Values estimated by a neural network for known or invented materials (not calculations).

We ran ML-r²SCAN with HSE06's shift on amorphous Al65B24Ti11 oxide (remark: a learned potential made the glass; this method failed a lab check) and found that its predicted Tauc band gap is 4.29 eV. We ran ML-r²SCAN on La2GaNi5Ge5 [P-4m2, No. 115] and found that its heat of formation is -0.62 eV/atom. When Nd2BaIrO6 [P2_1/c, No. 14] is calculated with ML-r²SCAN and HSE06, the ε(0) is 19.2. We ran ML-r²SCAN with HSE06 band edges on Pd2Ge/H-terminated diamond(001) (remark: this method failed a lab check) and found that its φBn is 4.91 eV. We ran ML-r²SCAN+rVV10 with HSE06 band edges on the interface between Tl(0001) and NaTaO3(001) and found that its φBn is 0.10 eV. We ran ML-r²SCAN on CrThPt3 [Cmcm] and found that its modulus of rigidity (G) is 53 GPa. When the (001) surface of CaYNiTaO6 [P21] is calculated with ML-r²SCAN+U+rVV10, the VBM depth below vacuum is 5.01 eV. We ran ML-r²SCAN on Rh4N [Pm-3m, No. 221] (remark: without LO-TO splitting) and found that its highest optical phonon frequency at Γ is 478 1/cm. We ran ML-r²SCAN on the (1 0 0) surface plane of La3BiO6 [P2_1/c, No. 14] and found that its VBM depth below vacuum is 4.52 eV. We ran ML-r²SCAN on Sr3LaMgTiN5 [Cmcm] (at 300 K) and found that its lattice thermal conductivity without isotope scattering is 3.7 W m⁻¹ K⁻¹. We ran ML-r²SCAN on the (0 0 1) surface plane of Sr3Cu2Au3 [Cmcm, No. 63] and found that its surface energy σ is 0.66 J m⁻². When glassy Ta-Si-O-N (cation ratio Ta:Si = 65:35, N/(N+O) = 0.12) is calculated with ML-r²SCAN (remark: a learned potential made the glass), the formation energy is -2.66 eV/atom.